Crystal & Method & Remark & Effective work function [eV] \\
\hline
crystalline Ta3ZrN4 on amorphous Al2O3 with 2 O/nm² between them & ML-r2SCAN & a learned potential made the glass; this method failed a lab check & 5.35 \\
largely disordered La3Ir–a-SiO2 interface & ML-r2SCAN & a learned potential made the glass; this method failed a lab check & 2.97 \\
Ni3Tc–a-ZrO2 interface & ML-r2SCAN & a learned potential made the glass; this method failed a lab check & 4.39 \\
Au3Ba–a-Al2O3 interface, with 7 interfacial O atoms per nm² & ML-r2SCAN & a learned potential made the glass; this method failed a lab check & 4.64 \\
largely disordered SnAl–a-ZrO2 interface & ML-r2SCAN & a learned potential made the glass; this method failed a lab check & 3.69 \\
BaZr–a-HfO2 interface, with 7 interfacial O atoms per nm² & ML-r2SCAN & a learned potential made the glass; this method failed a lab check & 3.27 \\
Re3Nb–a-ZrO2 interface, with 4.5 interfacial O atoms per nm² & ML-r2SCAN & a learned potential made the glass; this method failed a lab check & 4.30 \\
largely disordered Sc3Ir–a-HfO2 interface, with 4.5 interfacial O atoms per nm² & ML-r2SCAN & a learned potential made the glass; this method failed a lab check & 3.45 \\
SrTa–a-Al2O3 interface & ML-r2SCAN & a learned potential made the glass; this method failed a lab check & 3.25 \\
CrNb on amorphous Al2O3 & ML-r2SCAN & a learned potential made the glass; this method failed a lab check & 3.85 \\
CrNb on amorphous HfO2 with 2 O/nm² between them & ML-r2SCAN & a learned potential made the glass; this method failed a lab check & 3.88 \\
Hf3Ca–a-ZrO2 interface & ML-r2SCAN & a learned potential made the glass; this method failed a lab check & 3.56 \\